Properties predicted by machine learning for possibly hypothetical materials

## HfTiO4 in P-1, neutral Hf vacancy, Hf-rich
ML-DFT (r2SCAN) results
defect formation energy: 15.63 eV

## Dy3CrS6 in Pnnm, neutral Cr vacancy, Cr-rich
ML-DFT (r2SCAN) results
defect formation energy: 4.72 eV